Estimated by a model fitted to DFT

When kagome CoSn(10-10) on a γ′-Cu3Al(021) substrate is calculated with surrogate r2SCAN+rVV10, the work of separation is 3.27 J/m².